Sc4AuGa3 [I4/mmm] / ML-r2SCAN / net moment: 0.000 μB/atom
Co5La2Si4 [P-6] / ML-r2SCAN / net moment: 0.002 μB/atom
AlFeLiY [F-43m] / ML-r2SCAN / net moment: 0.005 μB/atom
Ca(OH)2 (calcium hydroxide) [Fd-3m] / ML-r2SCAN / net moment: 0.000 μB/atom
GaRu [Pm-3m] / ML-MS2 / net moment: 0.000 μB/atom
Mg3Ga4NiN4O4 [P21] / ML-r2SCAN / net moment: 0.001 μB/atom
Cd6O7Sb [C2/m] / ML-r2SCAN / net moment: 0.000 μB/atom
Pd3Pt5Te8 [Pmmm] / ML-HSE06 / net moment: 0.000 μB/atom